Approximate values from a learned model for real and hypothetical materials

ML-HSE06 with spin–orbit coupling predicts that InAs0.4375P0.5625/Cd0.125Mg0.875Se on Cd0.125Mg0.875Se(110) (remark: this method failed a lab check) has a ΔEv (InAs0.4375P0.5625 relative to Cd0.125Mg0.875Se) of 1.50 eV.
ML-r²SCAN+U gives Cu2Ni2O5 in No. 13 (remark: without LO-TO splitting) a highest Γ-point phonon frequency of 644 1/cm.
ML-r²SCAN with HSE06 band edges predicts that the F_i defect in Ca4O3F2 in No. 12 (in the growth regime where the defect forms most readily) (remark: further charges may be stable) has a formation energy with the Fermi level at midgap of 0.26 eV.
ML-DFT-r2SCAN gives the Mo3Re/hafnium oxide interface, with 4.5 O/nm² at the interface (remark: a learned potential made the glass) an unrelaxed Wad of 3.14 J/m².
ML-r²SCAN with HSE06 band edges gives F on O's site in TiGeO4 in Cmmm (remark: further charges may be stable) a charge-state transition level (+/0) referenced to the VBM of 2.83 eV.
ML-DFT-PBEsol predicts that BaSnSb2S6(11-24) surface in No. 163 has an IP of 5.22 eV.
ML-r²SCAN+rVV10 with HSE06 band edges gives I4/mcm BaTe2(112) on F-43m GaAs(111)B, fit 2 a ΔEv (BaTe2 relative to GaAs) of -0.07 eV.
ML-r²SCAN with HSE06 band edges gives the Ag_i defect in Ag6AsPS8 in No. 31 (in the growth regime where the defect forms most readily) (remark: further charges may be stable) a formation energy with the Fermi level at midgap of 0.78 eV.
ML-r²SCAN with HSE06's shift gives amorphous Zr55La26Ni19 oxide (remark: a learned potential made the glass; this method failed a lab check) a predicted Tauc optical gap of 4.76 eV.
ML-r²SCAN+rVV10 with HSE06 band edges predicts that a cubic ZrIr3(100)/cubic strontium sulfide (100) stack (remark: this method failed a lab check) has a barrier height ΦBn of 0.70 eV.
ML-r²SCAN+rVV10 with HSE06 band edges gives the Va_Cr defect in Na2Cr2SnSe6 in No. 12 (in the growth regime where the defect forms most readily) (remark: further charges may be stable) a formation energy with the Fermi level at midgap of 1.77 eV.
ML-r²SCAN+rVV10 predicts that amorphous Ga51P31Ti18 oxide (remark: a learned potential made the glass) has a Young's modulus of 75 GPa.